| Formula | Space group | Functional | High-frequency relative permittivity |
|---|---|---|---|
| CdSbS$_{2}$Br | C2/m, no. 12 | ML-r2SCAN | 7.44 |
| AgCaRhF6 | Pnc2 | ML-HSE06 | 2.60 |